{"formula": "SrVCr2InMoO9", "sg": "R3", "xc": "ML-r2SCAN+U", "hole effective mass [m_e]": 5.4}